Machine-learning estimates, not calculations

According to ML-r2SCAN+rVV10, a film of TiAl(110) [P4/mmm] on DyCl3(021) [Cmcm] (remark: this method failed a lab check: work of separation) has an ideal work of separation (W_sep) of 0.54 J/m2.

According to ML-r2SCAN+rVV10, a film of PmPo(100) [Fm-3m] on V3S(110) [I-42m] has an ideal work of separation (W_sep) of 1.83 J/m2.

At the ML-r2SCAN+rVV10 level, a film of Rh2P(100) [Fm-3m] on Cs2TeBr6(100) [Fm-3m] (remark: this method failed a lab check: work of separation) shows an ideal work of separation (W_sep) of 0.54 J/m2.

At the ML-r2SCAN+rVV10 level, the CuAu(101)–PdCoO2(01−12) interface (remark: this method has passed no lab check, and failed one on pairs that react) shows a separation work of 1.8 J/m2.

At the ML-r2SCAN+rVV10 level, Pnma Ir2Si(001) on P6/mmm Li3N(10-10) (remark: this method failed a lab check: work of separation) shows an ideal work of separation (W_sep) of 1.86 J/m2.

According to ML-r2SCAN+rVV10, the Rh(001)–ZnTiO3(0001) interface (remark: this method failed a lab check: a work of adhesion's change between two substrates) has a separation work of 1.56 J/m2.

According to ML-r2SCAN+rVV10, I-42d CaGeN2(110) on Pnma BaSi2O5(100) has an ideal work of separation (W_sep) of 0.69 J/m2.

According to ML-r2SCAN+rVV10, Fm-3m HgF2(111) on P63/mmc Al5C3N(0001) has an ideal work of separation (W_sep) of 1.97 J/m2.

At the ML-r2SCAN+rVV10 level, a film of LaS(100) [Fm-3m] on Cr(110) [Im-3m] shows an ideal work of separation (W_sep) of 1.77 J/m2.

According to ML-r2SCAN+rVV10, a film of Mo2GaC(0001) [P6_3/mmc] on Sc2C(0001) [P-3m1] has an ideal work of separation (W_sep) of 3.68 J/m2.

At the ML-r2SCAN+rVV10 level, a film of SrF2(111) [Fm-3m] on Bi2Te2S(0001) [R-3m] shows an ideal work of separation (W_sep) of 0.27 J/m2.

According to ML-r2SCAN+rVV10, a film of Ta2Te3(20-1) [C2/m] on VNi3(101) [I4/mmm] has an ideal work of separation (W_sep) of 1.83 J/m2.